Surrogate-model predictions

crystal	theory	remark	ideal work of separation (W$_{sep}$) [J/m^2]
NbIr(101)/SbI$_{3}$(0001) interface	ML-estimated r2SCAN+rVV10	this method failed a lab check: work of separation	1.15
P63/mmc Hf3Al3C5(0001) on P63/mmc Cd(10-10)	ML-estimated r2SCAN+rVV10	-	1.97
ZrSi$_{2}$(021)/NiSb(10-10) interface	ML-estimated r2SCAN+rVV10	-	1.68
Fm-3m Rh(100) on Pnma SrTa2O6(100)	ML-estimated r2SCAN+rVV10	this method failed a lab check: work of separation	1.21
SrAg$_{5}$(0001)/LaGa$_{2}$(0001) interface	ML-estimated r2SCAN+rVV10	-	2.05
TbMg(111)/RuAs$_{2}$(010) interface	ML-estimated r2SCAN+rVV10	this method failed a lab check: work of separation	2.7
LaCu$_{2}$(0001)/cubic ZrO$_{2}$(111) interface	ML-estimated r2SCAN+rVV10	this method failed a lab check: work of separation	1.14
MoGe$_{2}$(001)/LaMg$_{2}$(110) interface	ML-estimated r2SCAN+rVV10	-	2.8
I-4 ZnAl2Se4(100) on Fm-3m Cs2TeBr6(100)	ML-estimated r2SCAN+rVV10	-	0.15
P63/mmc Zr(0001) on P42/mnm ZnF2(101)	ML-estimated r2SCAN+rVV10	this method failed a lab check: work of separation	2.88
MgB$_{2}$(10-11)/Ga$_{4}$GeO$_{8}$(001) interface	ML-estimated r2SCAN+rVV10	this method failed a lab check: work of separation	2.36
TiSe$_{2}$(0001)/t-HfO$_{2}$(101) interface	ML-estimated r2SCAN+rVV10	this method failed a lab check: work of separation	0.51
Re(10-10)/hexagonal NbN(10-11) interface	ML-estimated r2SCAN+rVV10	-	4.62
Ta$_{2}$C(0001)/CaZn$_{2}$As$_{2}$(0001) interface	ML-estimated r2SCAN+rVV10	this method failed a lab check: work of separation	2.6
Ag(100)/Rh$_{2}$P(110) interface	ML-estimated r2SCAN+rVV10	-	2.42
P41212 TeO2(101) on I41/amd LuPO4(110)	ML-estimated r2SCAN+rVV10	-	0.55